Within ML-DFT-r2SCAN, Ba2BiScSn2O9 (Cmmm) is found to have an electron effective mass along c of 0.5 m0.
C3H8NNaO6S (P21/c, monoclinic) was studied in ML-r²SCAN+rVV10, where its electron effective mass along c equals 5 m0.
NaDySe2 (R-3m, rhombohedral) was studied in ML-r²SCAN+rVV10, where its electron effective mass along c equals 0.6 m0.
Within ML-r²SCAN+U, BiCrO3 (P4/mbm, tetragonal) is found to have an electron effective mass along c of 0.4 m0.